Compound, Space group, System, Functional, Ionization potential (IP) [eV]
triclinic Mg2Sn2As3P, P-1, "(110) face, from the bulk band edges", ML-r2SCAN+rVV10, 5.3